Surrogate-model predictions

According to ML-estimated r2SCAN+rVV10, the hexagonal WN(10-10)/hexagonal InGaO<sub>3</sub>(11-20) interface (remark: this method failed a lab check: work of separation) has a work of separation of 1.43 J/m².

At the ML-estimated r2SCAN+rVV10 level, R32 Ni3Se2(10-11) on P6/mmm ThNi2(10-11) shows a work of separation of 2.04 J/m².

At the ML-estimated r2SCAN+rVV10 level, Pc Ag2ZnSiS4(010) on P-3m1 CaMg2As2(10-11) shows a work of separation of 0.63 J/m².

At the ML-estimated r2SCAN+rVV10 level, the orthorhombic Zr<sub>2</sub>Se(010)/delafossite PtCoO<sub>2</sub>(0001) interface shows a work of separation of 5.87 J/m².

According to ML-estimated r2SCAN+rVV10, the hexagonal WC(10-11)/orthorhombic Ni<sub>2</sub>Ge(101) interface has a work of separation of 4.18 J/m².

At the ML-estimated r2SCAN+rVV10 level, the fcc Cu(100)/half-Heusler YNiSb(110) interface (remark: this method failed a lab check: work of separation) shows a work of separation of 2.44 J/m².

According to ML-estimated r2SCAN+rVV10, Pm-3m YPt3(110) on Fd-3m MgAl2O4(100) (remark: this method failed a lab check: work of separation) has a work of separation of 2.3 J/m².

At the ML-estimated r2SCAN+rVV10 level, Ce(111) on C-ended W2C(110) (ζ-Fe2N structure) (remark: this method has passed no lab check, and failed one on pairs that react) shows a work of separation of 4.11 J/m².

According to ML-estimated r2SCAN+rVV10, the tetragonal ZrAl<sub>3</sub>(001)/rhombohedral RbTmS<sub>2</sub>(10-11) interface (remark: this method failed a lab check: work of separation) has a work of separation of 0.76 J/m².

At the ML-estimated r2SCAN+rVV10 level, the cubic BaMoO<sub>3</sub>(110)/cubic Fe<sub>3</sub>O<sub>4</sub>(100) interface shows a work of separation of 1.72 J/m².

According to ML-estimated r2SCAN+rVV10, the orthorhombic Ta<sub>3</sub>N<sub>5</sub>(001)/tetragonal ZnF<sub>2</sub>(101) interface has a work of separation of 1.24 J/m².

According to ML-estimated r2SCAN+rVV10, the zircon-type GdVO<sub>4</sub>(110)/monoclinic Bi<sub>2</sub>O<sub>3</sub>(010) interface has a work of separation of 0.63 J/m².

According to ML-estimated r2SCAN+rVV10, the monoclinic Pb<sub>2</sub>O<sub>3</sub>(100)/pyroxene-type BiGaO<sub>3</sub>(001) interface has a work of separation of 0.67 J/m².

According to ML-estimated r2SCAN+rVV10, P4/mmm NbIr(110) on P-1 CaGe2O5(10-1) (remark: this method failed a lab check: work of separation) has a work of separation of 2.59 J/m².

According to ML-estimated r2SCAN+rVV10, the fcc Ag(111)/chalcopyrite AgGaTe<sub>2</sub>(101) interface (remark: this method failed a lab check: work of separation) has a work of separation of 1 J/m².

At the ML-estimated r2SCAN+rVV10 level, the fcc Rh(110)/orthorhombic Nb<sub>3</sub>B<sub>4</sub>(101) interface shows a work of separation of 5.43 J/m².